{"formula": "Sn solute in Co at 600 K", "xc": "ML-r²SCAN", "free energy of grain boundary segregation [eV]": -0.65}
{"formula": "Ir solute in Ni at 850 K", "xc": "ML-r²SCAN", "free energy of grain boundary segregation [eV]": -0.20}
{"formula": "Ga solute in Cu at 800 K", "xc": "ML-r²SCAN", "free energy of grain boundary segregation [eV]": -0.22}
{"formula": "Hf solute in Ni at 550 K", "xc": "ML-r²SCAN", "free energy of grain boundary segregation [eV]": -0.90}
{"formula": "In in Al at 400 K", "xc": "ML-r²SCAN", "free energy of grain boundary segregation [eV]": -0.52}
{"formula": "F solute in Mo at 800 K", "xc": "ML-r²SCAN", "free energy of grain boundary segregation [eV]": -2.64}
{"formula": "Sn in Ag at 850 K", "xc": "ML-r²SCAN", "free energy of grain boundary segregation [eV]": -0.13}
{"formula": "Zn solute in Ni at 400 K", "xc": "ML-r²SCAN", "free energy of grain boundary segregation [eV]": -0.18}
{"formula": "Hg solute in Ta at 600 K", "xc": "ML-r²SCAN", "free energy of grain boundary segregation [eV]": -0.50}
{"formula": "Tl solute in Rh at 750 K", "xc": "ML-r²SCAN", "free energy of grain boundary segregation [eV]": -0.79}
{"formula": "Sr in Cu at 400 K", "xc": "ML-r²SCAN", "free energy of grain boundary segregation [eV]": -2.00}
{"formula": "Hf in Cu at 650 K", "xc": "ML-r²SCAN", "free energy of grain boundary segregation [eV]": -0.84}
{"formula": "Ga solute in Co at 700 K", "xc": "ML-r²SCAN", "free energy of grain boundary segregation [eV]": -0.20}
{"formula": "Zr solute in Ni at 400 K", "xc": "ML-r²SCAN", "free energy of grain boundary segregation [eV]": -1.16}
{"formula": "H solute in Cu at 900 K", "xc": "ML-r²SCAN", "free energy of grain boundary segregation [eV]": -0.19}
{"formula": "Tl solute in Al at 800 K", "xc": "ML-r²SCAN", "free energy of grain boundary segregation [eV]": -0.74}
{"formula": "Te in Cu at 550 K", "xc": "ML-r²SCAN", "free energy of grain boundary segregation [eV]": -0.95}
{"formula": "N solute in Ni at 550 K", "xc": "ML-r²SCAN", "free energy of grain boundary segregation [eV]": -0.87}
{"formula": "Zr solute in Ag at 600 K", "xc": "ML-r²SCAN", "free energy of grain boundary segregation [eV]": -0.14}
{"formula": "S solute in Al at 450 K", "xc": "ML-r²SCAN", "free energy of grain boundary segregation [eV]": -1.09}
{"formula": "Br solute in Al at 500 K", "xc": "ML-r²SCAN", "free energy of grain boundary segregation [eV]": -1.64}
{"formula": "N solute in Cu at 600 K", "xc": "ML-r²SCAN", "free energy of grain boundary segregation [eV]": -0.61}
{"formula": "Tl-doped hcp-Co at 600 K", "xc": "ML-r²SCAN", "free energy of grain boundary segregation [eV]": -0.83}
{"formula": "Mg-doped hcp-Co at 450 K", "xc": "ML-r²SCAN", "free energy of grain boundary segregation [eV]": -0.48}